Estimates, from a fitted model

# ML-estimated band gap [eV]; ML-estimated rigidity modulus [GPa]; ML-estimated enthalpy of formation [eV/atom]; ML-estimated heat conductivity [W/m·K]
Na$_3$O$_{0.15}$N$_{0.85}$ = 1.40 10.9 -0.14 3.81
Sr$_{0.95}$Zn$_{0.05}$S = 4.13 33.4 -2.38 4.94
orthorhombic BaCr$_{0.15}$Al$_{0.85}$F$_5$ (P2$_1$2$_1$2$_1$, orthorhombic) = 5.55 27.8 -3.96 1.77
La$_3$WF$_3$O$_6$ = 3.94 47.8 -3.58 1.87
PdNb$_2$S$_6$ = 0.82 25.4 -0.90 13.0
CaKSb = 1.42 14.1 -0.92 2.26
Bi$_2$AlB$_3$O$_9$ = 3.49 48.3 -2.31 2.19
TlAsSeS = 1.65 10.0 -0.26 0.73
ZnSc$_2$S$_{3.4}$Se$_{0.6}$ = 1.92 33.4 -1.81 2.93
Bi0.46As1.54Se1.3S1.7 = 1.42 15.1 -0.18 0.74
Ta0.01Mo0.99S2 = 1.85 39.2 -1.00 78
Cu$_7$SiSe$_5$I = 1.77 23.2 -0.31 0.81
HgSmAsS = 0.97 28.6 -1.16 1.47
Be$_2$P$_4$SiSn = 1.79 59 -0.37 20.9
Ba$_{0.53}$Sr$_{0.47}$O = 4.61 44.8 -2.94 2.37
Ga$_2$Nd$_2$Li$_2$SiS$_9$ = 3.24 28.4 -1.53 1.21